Surrogate-model predictions

FeAs2(010) (Pnnm) on a CuInTe2(110) (I-42d) substrate was studied in ML-r2SCAN+rVV10, where its work of separation (WoS) equals 0.6 J m⁻².
F-43m InP(110) on F-43m LiAlGe(110) was studied in ML-r2SCAN+rVV10, where its work of separation (WoS) equals 1.8 J m⁻².
Within ML-r2SCAN+rVV10, WSi2(110) (I4/mmm) on a Ni2In3(10-10) (P-3m1) substrate is found to have a work of separation (WoS) of 2.8 J m⁻².
Within ML-r2SCAN+rVV10, YGa2(0001) (P6/mmm) on a SrIn2P2(0001) (P63/mmc) substrate (remark: this method failed a lab check: work of separation) is found to have a work of separation (WoS) of 3 J m⁻².
Within ML-r2SCAN+rVV10, FePt(101) (P4/mmm) on an InGaN2(010) (Pmc21) [wurtzite (10-10)] substrate (remark: this method failed a lab check: work of separation) is found to have a work of separation (WoS) of 2 J m⁻².
Pm-3m SrHg(100) on P-3m1 Co2AlSi2(0001) was studied in ML-r2SCAN+rVV10, where its work of separation (WoS) equals 2.3 J m⁻².
Cu2SnTe3(121) (Imm2) on an AgScO2(0001) (R-3m) substrate was studied in ML-r2SCAN+rVV10 (remark: this method failed a lab check: work of separation), where its work of separation (WoS) equals 1.5 J m⁻².
P63/mmc Tm(0001) on Pm-3m NdCd(111) was studied in ML-r2SCAN+rVV10, where its work of separation (WoS) equals 2.2 J m⁻².
I41/amd HfSiO4(110) on Pnma PbCl2(100) was studied in ML-r2SCAN+rVV10, where its work of separation (WoS) equals 0.6 J m⁻².
HfH2(101) (I4/mmm) on a HfSi(001) (Pnma) substrate was studied in ML-r2SCAN+rVV10, where its work of separation (WoS) equals 2.3 J m⁻².
Within ML-r2SCAN+rVV10, Zr3AlN(021) (Cmcm) on a TaRu(101) (P4/mmm) substrate is found to have a work of separation (WoS) of 4.2 J m⁻².
Pm-3m Sr3BiN(110) on Pnnm OsAs2(010) was studied in ML-r2SCAN+rVV10, where its work of separation (WoS) equals 1 J m⁻².
Within ML-r2SCAN+rVV10, Mg(10-11) (P63/mmc) on a BaAg2(112) (Imma) substrate is found to have a work of separation (WoS) of 1.3 J m⁻².
Within ML-r2SCAN+rVV10, Ta6S(100) (C2/c) on a Gd3GaO6(110) (Cmc21) substrate (remark: this method failed a lab check: work of separation) is found to have a work of separation (WoS) of 2 J m⁻².
HoMg(100) (Pm-3m) on a CaAl4O7(11-1) (C2/c) substrate was studied in ML-r2SCAN+rVV10 (remark: this method failed a lab check: work of separation), where its work of separation (WoS) equals 2.8 J m⁻².
Co2MnSi(111) (Fm-3m) on an YGe3(010) (Cmcm) substrate was studied in ML-r2SCAN+rVV10, where its work of separation (WoS) equals 3.9 J m⁻².